Predictions of a model fitted to DFT for known or invented materials:

compound; functional; remark; n-type Schottky barrier height [eV]
Ac (100)/MgGeP2 (110) interface; ML-r²SCAN+rVV10 with HSE06 band edges; this method failed a lab check; 0.7
HfB2 (0001)/Cu2SnS3 (010) interface; ML-r²SCAN+rVV10 with HSE06 band edges; this method failed a lab check; -0.2
ThN (100)/Th3P4 (100) interface; ML-r²SCAN+rVV10 with HSE06 band edges; this method failed a lab check; -0.3
RhSi (110)/Sr2Si (100) interface, fit 3; ML-r²SCAN+rVV10 with HSE06 band edges; this method failed a lab check; 0.4